Surrogate-model predictions

Calculations on P4/mmm MnPt(001) with a Pm-3m HfRu(111) overlayer with ML-r2SCAN+rVV10 yield a work of separation (WoS) of 4.1 J m⁻².

Calculations on Fm-3m LaH2(111) with a Pmmn Cu3Al(021) overlayer with ML-r2SCAN+rVV10 yield a work of separation (WoS) of 1.9 J m⁻².

Calculations on Pnma BaBr2(101) with a P6422 TaSi2(10-10) overlayer with ML-r2SCAN+rVV10 (remark: this method failed a lab check: work of separation) yield a work of separation (WoS) of 0.9 J m⁻².

With ML-r2SCAN+rVV10, we obtain for R-3m KHoS2(10-14) with a Pm-3m LaSn3(110) overlayer (remark: this method failed a lab check: work of separation) a work of separation (WoS) of 0.8 J m⁻².

With ML-r2SCAN+rVV10, we obtain for P21/m TiS3(001) with a Pm-3m HoHg(100) overlayer (remark: this method failed a lab check: work of separation) a work of separation (WoS) of 3.5 J m⁻².

Calculations on Pm-3m SmRh(110) on C2/m BaBiO3(10-1) with ML-r2SCAN+rVV10 (remark: this method failed a lab check: work of separation) yield a work of separation (WoS) of 3.4 J m⁻².

With ML-r2SCAN+rVV10, we obtain for Pnma SrHfO3(001) on Pnma CaSnO3(100) a work of separation (WoS) of 3.4 J m⁻².

Calculations on Pnnm CrB4(100) on P2/c GdTaO4(001) with ML-r2SCAN+rVV10 (remark: this method failed a lab check: work of separation) yield a work of separation (WoS) of 2.1 J m⁻².

With ML-r2SCAN+rVV10, we obtain for I-42d ZnSnSb2(110) with an I-43m Pd16S7(110) overlayer (remark: this method failed a lab check: work of separation) a work of separation (WoS) of 2.2 J m⁻².

With ML-r2SCAN+rVV10, we obtain for F-43m InAs(110) on Fm-3m CaSe(100) a work of separation (WoS) of 0.5 J m⁻².

With ML-r2SCAN+rVV10, we obtain for Pm-3m LuPd(100) with a P63/mmc PtSn(10-10) overlayer a work of separation (WoS) of 3.1 J m⁻².

With ML-r2SCAN+rVV10, we obtain for I4/mcm Zr2Si(001) on Fd-3m TiW(100) [bcc (100)] a work of separation (WoS) of 4.6 J m⁻².

Calculations on the Pd(111)/ZrSi2(001) interface with ML-r2SCAN+rVV10 (remark: this method has passed no lab check, and failed one on pairs that react) yield an interfacial cleavage energy of 4.3 J m⁻².

With ML-r2SCAN+rVV10, we obtain for Pnma CaTiO3(001) with a F-43m ZnS(110) overlayer a work of separation (WoS) of 1 J m⁻².

Calculations on P42/mnm MoO2(001) on Fm-3m Ir2P(100) with ML-r2SCAN+rVV10 yield a work of separation (WoS) of 2.5 J m⁻².

Calculations on Fm-3m ZrC(100) with a P63/m Nb3Te4(10-10) overlayer with ML-r2SCAN+rVV10 yield a work of separation (WoS) of 1.5 J m⁻².